# Predictions of a model fitted to DFT for known or invented materials

Ta₂Si/CdSe (101̄0) interface; ML-r2SCAN meta-GGA; interface energy: 1.1 J/m²
α-FeSi₂/InAlP₂ (110) interface; ML-r2SCAN meta-GGA; interface energy: 1.8 J/m²
V2Ga5 on ZnO(10-10); ML-r2SCAN meta-GGA; interface energy: 1.1 J/m²
RhSb/CdZnTe₂ (001) interface; ML-r2SCAN meta-GGA; interface energy: 0.8 J/m²
ZrIr₂/AlP (001) interface; ML-r2SCAN meta-GGA; interface energy: 0.7 J/m²
LaC₂/InGaP₂ (001) interface; ML-r2SCAN meta-GGA; interface energy: -0.6 J/m²
V₃Sn/GaN (101̄0) interface; ML-r2SCAN meta-GGA; interface energy: 1.3 J/m²
ScNiGa₂/AlSb (001) interface; ML-r2SCAN meta-GGA; interface energy: 0.7 J/m²
Mo₈P₅/InGaAs₂ (001) interface; ML-r2SCAN meta-GGA; interface energy: 1.1 J/m²
YPt3 on AlGaAs2(001); ML-r2SCAN meta-GGA; interface energy: 0.2 J/m²
HfZn₂/AlP (001) interface; ML-r2SCAN meta-GGA; interface energy: 0.5 J/m²
CoIn₃/Si (110) interface; ML-r2SCAN meta-GGA; interface energy: 0.7 J/m²
ScPd3 on BP(001); ML-r2SCAN meta-GGA; interface energy: 0.9 J/m²
Au₅Sn/ZnO (0001) interface; ML-r2SCAN meta-GGA; interface energy: 0.5 J/m²
ErPt₂/GaN (101̄0) interface; ML-r2SCAN meta-GGA; interface energy: 0.8 J/m²
ZrGe₂/AlAs (001) interface; ML-r2SCAN meta-GGA; interface energy: 0.3 J/m²
RhAs on β-Ga2O3(-201); ML-r2SCAN meta-GGA; interface energy: 1.5 J/m²
TaSi₂/β-Ga₂O₃ (2̄01) interface; ML-r2SCAN meta-GGA; interface energy: 0.2 J/m²
TaPd2 on Si(111), with segregated P; ML-r2SCAN meta-GGA; interface energy: -0.1 J/m²
V₃Si/AlP (001) interface; ML-r2SCAN meta-GGA; interface energy: 0.8 J/m²
Ta5As4 on 6H-SiC(0001); ML-r2SCAN meta-GGA; interface energy: 2.0 J/m²
Pd5B2 on Ga2AsSb(001); ML-r2SCAN meta-GGA; interface energy: 0.3 J/m²
ZrW₂/Ge (110) interface; ML-r2SCAN meta-GGA; interface energy: 0.1 J/m²
NiAs/InAlAs₂ (001) interface; ML-r2SCAN meta-GGA; interface energy: 0.9 J/m²
Mo5Si3 on AlGaSb2(001); ML-r2SCAN meta-GGA; interface energy: 1.5 J/m²
CaGe/GaN (0001̄) interface; ML-r2SCAN meta-GGA; interface energy: 1.2 J/m²
Lu₃Si₅/AlN (0001̄) interface; ML-r2SCAN meta-GGA; interface energy: 1.3 J/m²
NbPt₂/CdSe (0001) interface; ML-r2SCAN meta-GGA; interface energy: 1.2 J/m²
ScPd/6H-SiC (0001) interface; ML-r2SCAN meta-GGA; interface energy: 1.5 J/m²
ScNi2 on AlGaSb2(001); ML-r2SCAN meta-GGA; interface energy: 0.4 J/m²
MgLa/Ga₂AsP (110) interface; ML-r2SCAN meta-GGA; interface energy: -1.9 J/m²
ErSi on InAs(001); ML-r2SCAN meta-GGA; interface energy: -0.3 J/m²